Surrogate-model predictions

{"formula": "baddeleyite-type HfO2", "case": "Be-N pair (Be_Hf–N_O)", "xc": "ML-HSE06", "pair binding energy for Fermi level at the host's own trapped hole's level (positive if bound) [eV]": 2.95}